Note: every value here is a machine-learned estimate of the named method's result; none was calculated or measured. Some random noise has been added.

The ML-predicted DFT-r2SCAN functional places the best-site segregation energy for As occupying one Si site in the interfacial region of ScSi/Si (111) (remark: an idealized interface) at -1.0 eV.
The ML-predicted DFT-HSE06 data give the pairing energy for neutral pair from neutral constituents (positive = bound) for the Si_S-Nᵢ associate in 2H-WS₂ (#194) as 1.96 eV.
[ML-predicted DFT-r2SCAN] The solute segregation energy (energy with the dopant at its preferred interface site less that with it in the semiconductor) for Fe on Ge (110) with B at a site normally held by Ge at the interface (remark: an idealized interface) is about -1.5 eV.
ML-predicted DFT-r2SCAN predicts the relaxed work of adhesion for an interface holding 9.2 Ti atoms per square nanometre between Tl (0001) and SiO$_2$ (001) (α-cristobalite type) (remark: not checked against measurements) to be 1.7 J m-2.
ML-predicted DFT-HSE06 predicts the binding energy for neutral pair from neutral constituents (isolated defects minus complex) for a Hf–Ta defect pair (Hfᵢ–Ta_Si) in zinc-blende SiGe (long-range-ordered alloy) to be 2.0 eV.
For Be on a host lattice site at the a-HfTiO$_4$/Si (001) interface (remark: an idealized interface; a learned potential made the glass), the segregation energy (dopant energy at the best interface site minus that inside the semiconductor) expected from ML-predicted DFT-r2SCAN is about -1.0 eV.
Next is W at the Ge position adjacent to Se at the Ge position (W_Ge–Se_Ge) in zinc blende Si0.5Ge0.5 (alloy in an ordered configuration), where ML-predicted DFT-HSE06 puts the binding energy E_b (neutral defects, energy released on pairing) at 1.9 eV.
If ML-predicted DFT-HSE06 is used for the Al3NV complex in diamond-cubic Ge (Fd-3m), the resulting total binding energy (fully separated minus clustered, neutral charge states throughout) is 2.84 eV.
The table lists the ML-predicted DFT-r2SCAN segregation energy for substitutional Ga sitting between the Sc film and the Ge (111) surface (remark: an idealized interface) as about -0.36 eV.
For Zn on the Si sublattice at the interface of Si (001) with an overlayer of PdGa (remark: an idealized interface), we find the ML-predicted DFT-r2SCAN interface segregation energy (referenced to the dopant inside the semiconductor, negative if the best interface site attracts it) to be about -1.7 eV.
Applied to a film of Na (110) on Si-terminated FeSi-structured CoSi (111) with Ti at 3.8 atoms per nm² at the interface (remark: not checked against measurements), ML-predicted DFT-r2SCAN gives the relaxed adhesion energy (work per area to split the interface, minimized over which surface keeps the impurity) as about 1.1 J m-2.
As for one Mn atom in an interstitial position at the plane of contact between Ta$_2$B (relaxed from COD 1511330) and Si (110) (remark: an idealized interface), the best-site segregation energy with ML-predicted DFT-r2SCAN comes out at -2.42 eV.
The binding energy (positive if they attract) (between neutral defects) for a vacant indium site neighboring a hafnium-for-indium substitution in bixbyite In$_{2}$O$_{3}$ (Ia-3), according to ML-predicted DFT-HSE06, is 1.80 eV.
Property: segregation energy (minimum dopant energy over interface sites minus its energy within the semiconductor); system: substitutional As at the interface of Zn on Si (111) (remark: an idealized interface); ML-predicted DFT-r2SCAN value: -1.8 eV.
Using ML-predicted DFT-HSE06, we find that the complex binding energy (positive = bound) for neutral defects for Sb on Ge's site next to interstitial Nb in diamond-cubic Ge (Fd-3m) is 0.6 eV.
